Estimated by a model fitted to DFT

Formula	Case	Theory	Result
4H-SiC	P occupying one C site as a nearest neighbour of the Pt-on-Si substitution	surrogate HSE06	binding energy (Fermi level at mid-gap) 1.04 eV
m-HfO2	interstitial Cu next to interstitial Li	ML-predicted HSE06	binding energy (positive if they attract) (between neutral defects) 1.39 eV